Y7Sc7BeFe3Ni7 (P1) by ML-r2SCAN meta-GGA → interband contribution to ε_2 at 3 eV 13.1
Cu14ZnGe (Amm2) by ML-r2SCAN meta-GGA → saturation magnetic polarisation J_s 0.031 T
Al₂IrSc (No. 62) by ML-r2SCAN meta-GGA → R at the reflectance dip 44.4 %
Ca₄AsP₂ (No. 122) by ML-r2SCAN meta-GGA → lightness in the CIE L*a*b* color space 51.4
scheelite-type CaZnF₄(101)/tetragonal CuGaSe₂(101) interface by ML-r2SCAN+rVV10 → shortest interatomic distance across the interface 1.90 Å
SnAgLaCa (No. 216) by ML-r2SCAN meta-GGA → energy of the lowest plasmon mode 11.3 eV
Sc3Zn8 (Immm) by ML-r2SCAN meta-GGA → B/G ratio 1.81
V5IrSi2 (P-4m2) by ML-r2SCAN meta-GGA → stiffness coefficient c44 132.3 GPa
KNaSi10O21 (P2/c) by ML-r2SCAN meta-GGA → constant-volume specific heat (Cv, 298 K) 0.757 kJ/(kg K)
WVMnLaO₁₀ (No. 8) by ML-r2SCAN+U and HSE06 → maximum harvesting FOM (e_31,f)²/(ε_0ε_r) 2.37 GPa
CrCs₂O₄ (No. 62) by ML-HSE06 hybrid DFT → refraction index 1.654
TeVO3 (R-3m), at 300 K by ML-r2SCAN+U → percentage of lattice thermal conductivity from wave-like tunnelling 3.6